Output of a DFT surrogate for real and hypothetical materials (not simulated directly)

ML-HSE06 hybrid DFT run on Zr₃TiN₅ in Cm finished: predicted E_gap = 0.00 eV
ML-HSE06 hybrid DFT run on CsNa₂AsO₄ in P2₁/m finished: predicted E_gap = 5.46 eV